Machine-learning estimates, not calculations

Compound & Theory & Remark & Work of separation [J/m²] \\
\hline
Pm$\bar{3}$m SrTl(100) deposited on P$\bar{3}$m1 Ba$_3$MgNb$_2$O$_9$(01$\bar{1}$1) & estimated r²SCAN+rVV10 & this method failed a lab check: work of separation & 2.37 \\
TiAl(101) on a KCl(001) substrate & estimated r²SCAN+rVV10 & this method failed a lab check: a work of adhesion's change between two substrates & 0.4 \\
Pmmn Cu$_3$Al(100) deposited on Cmcm NbB(010) & estimated r²SCAN+rVV10 & - & 3.83 \\
Pm-3m SmRh(111) on Fm-3m TbTe(100) & estimated r²SCAN+rVV10 & - & 1.66 \\
P4/mbm Nb$_3$Si$_2$(110) deposited on P$\bar{4}$m2 AlInAs$_2$(100) [zincblende (110)] & estimated r²SCAN+rVV10 & this method failed a lab check: work of separation & 2.48 \\
Im$\bar{3}$m Ta(110) deposited on Pca2$_1$ HfO$_2$(110) & estimated r²SCAN+rVV10 & this method failed a lab check: work of separation & 2.4 \\
P$\bar{3}$m1 La$_2$O$_3$(01$\bar{1}$1) deposited on R$\bar{3}$m RbTmS$_2$(0001) & estimated r²SCAN+rVV10 & - & 0.28 \\
Im$\bar{3}$m V(100) deposited on I4/mcm RbN$_3$(001) & estimated r²SCAN+rVV10 & this method failed a lab check: work of separation & 1.89 \\
P$\bar{3}$m1 PtSe$_2$(0001) deposited on R$\bar{3}$c AlF$_3$(0001) & estimated r²SCAN+rVV10 & this method failed a lab check: work of separation & 0.17 \\
Fm$\bar{3}$m LaS(100) deposited on Fm$\bar{3}$m VH$_2$(110) & estimated r²SCAN+rVV10 & - & 1.43 \\
Pm$\bar{3}$m HoHg(110) deposited on F$\bar{4}$3m NbRuSb(110) & estimated r²SCAN+rVV10 & this method failed a lab check: work of separation & 2.74 \\
P6/mmm AlB$_2$(0001) deposited on P6$_3$/mmc MoTe$_2$(0001) & estimated r²SCAN+rVV10 & this method failed a lab check: work of separation & 0.44 \\